Formula	Symmetry	System	Functional	Remark	Result
Na2Ga2ZrSi3O12	I41/acd	-	ML-DFT (r2SCAN)	-	bulk modulus B 158 GPa
monoclinic Y₃SbO₆	C2/c	-	ML-hybrid DFT (HSE06)	-	estimated bandgap energy 3.32 eV
amorphous Ge₀.₃₉Si₀.₁₂Sb₀.₀₂Te₀.₄₁S₀.₀₆	-	-	ML-r2SCAN+D3	a learned potential made the glass	formation energy 0.04 eV per atom
tetragonal Mg₂PbS₃ (magnesium lead sulfide)	P4/mmm	(001) facet	ML-r2SCAN+rVV10	-	ionization potential 4.23 eV